Formula, Space group, Method, Result
HfTi5Ga3, "P6_3/mcm, no. 193", ML-r2SCAN, average interband ε₂ between 800 and 2500 nm 30.6
AsSe2Cl, "P222_1, no. 17", ML-r2SCAN+rVV10, hole density-of-states effective mass 2.64 mₑ